Surrogate-model predictions

estimated DFT-HSE06 gives a W-for-Hf substitution paired with a vanadium interstitial defect in HfO2 (Pca21) an E_b (W_{Hf}′ + vanadium_{i}′ ⇌ (W_{Hf}-vanadium_{i})′′, > 0 is attractive) of 1.29 eV.